Estimated by a model fitted to DFT

According to estimated DFT (r2SCAN), interstitial Mo (Mo(i)) diffusion in monoclinic ZrO2 (P21/c) (q=+1) has a migration barrier of 2.75 eV.
According to surrogate hybrid DFT (HSE06), W on Hf's site next to a vacancy of O in HfO2 (Pca21) has an E_bind (energy released on pairing) for (W(Hf)–V(O))^{+3} formed from W(Hf)^{+1} + V(O)^{+2} of 0.13 eV.